Output of a DFT surrogate for possibly hypothetical materials (not simulated directly):

Calculations on BiBr2Cl (C2/m) with ML-r2SCAN+rVV10 yield an electron effective mass of 0.70 m_e. Calculations on C22H22VN8O6S2 (P-1) with ML-r2SCAN+rVV10 yield an electron effective mass of 12.9 m_e. With ML-r2SCAN+rVV10, we obtain for SbSI (C2/m) an electron effective mass of 0.37 m_e. With ML-r2SCAN+rVV10, we obtain for N15H12Cr2O (P-6m2) an electron effective mass of 12.3 m_e.